Note: every value here is a machine-learned estimate of the named method's result; none was calculated or measured. Some random noise has been added.

Going by ML-predicted r2SCAN, the dopant segregation energy for the F_i defect at the boundary between SiGe(001) and a film of Er5Si3 (remark: an idealized interface) should be -3.02 eV.
When Ru (hcp) on Si(111) with a single Pd interstitial at the interface (remark: an idealized interface) is treated with ML-predicted r2SCAN, the interface segregation energy is -1.7 eV.
The ML-predicted r2SCAN data give the interfacial segregation energy for a single In atom replacing Ge at the Ge(110) face beneath a layer of Zr5Si3 (remark: an idealized interface) as -1.18 eV.
Going by ML-predicted r2SCAN, the bulk-to-interface segregation energy for the Bi_Si substitutional defect at the interface between Hf5Ge3 and SiGe(110) (remark: an idealized interface) should be -1.3 eV.
In ML-predicted r2SCAN, the best-site segregation energy (interface minus semiconductor interior) associated with the NbCr2 (relaxed from COD 1524739)/Si(111) interface with the Mo_i defect (remark: an idealized interface) is -2.98 eV.
With exchange and correlation described by ML-predicted r2SCAN, the best-site segregation energy (interface minus semiconductor interior) for the ScNiSi (relaxed from COD 1523283)/Si(111) heterointerface hosting Be on the Si sublattice (remark: an idealized interface) is -1.5 eV.
Using ML-predicted r2SCAN, we find that the best-site segregation energy for an extra Au atom between lattice sites at the interface between BaGe6 and Si(110) (remark: an idealized interface) is -2.8 eV.
The predicted segregation energy (best interface site versus semiconductor bulk, negative values favour pile-up) for the Li interstitial at the interface between HfOs and Si(110) (remark: an idealized interface), using ML-predicted r2SCAN, is -0.41 eV.
The segregation energy (final minus initial energy as the dopant leaves the semiconductor interior for the best interface site) that ML-predicted r2SCAN assigns to N substituting for Si where amorphous Zr0.9Al0.1O1.95 meets Si(001) (remark: an idealized interface; a learned potential made the glass) is -2.05 eV.
If you need the segregation energy per dopant atom for interstitial Ta in the interfacial region of Hf2Si (CuAl2 type)/SiGe(001) (remark: an idealized interface), ML-predicted r2SCAN gives -2.70 eV.
With the ML-predicted r2SCAN functional, the segregation energy (final minus initial energy as the dopant leaves the semiconductor interior for the best interface site) for interstitial C at the junction of amorphous Sc2O3 and Si3Ge(001) (remark: an idealized interface; a learned potential made the glass) works out to about -1.4 eV.
